{"formula": "Sc-Hf-Ga compound ScHfGa₆", "sg": "No. 123", "xc": "ML-r2SCAN, from the Fermi surface", "directionally averaged Drude plasma energy [eV]": 6.3}
{"formula": "Mg-Cr-Pt-Ga compound MgCrPtGa", "sg": "No. 216", "xc": "ML-r²SCAN", "E_form [eV/atom]": -0.5}
{"formula": "Mn-Be compound Mn₂Be₁₇", "sg": "No. 156", "case": "(0001) face", "xc": "an ML model of the study of adsorption in HSE06+D4 (starting from r2SCAN's structures)", "HSE06+D4 adsorption energy of sulfur [eV]": -2.6}
{"formula": "Bi₂Te₃(0001) (R3̄m) with a Sr₃GaN₃(101̄1) (P6₃/m) overlayer", "xc": "ML-r2SCAN+rVV10", "remark": "this method failed a lab check", "ideal work of separation [J/m²]": 0.6}